Calculated results with some random noise added

{"compound": "TiO2", "space_group": "P42/mnm", "system": "In_Ti–V_Ti complex, q = -5, rutile", "method": "approximate r2SCAN", "remark": "The guest and the vacancy have formal charges of one sign, so they may repel, and be kept together only by the definition", "migration barrier (in all three dimensions) [eV]": 2.08}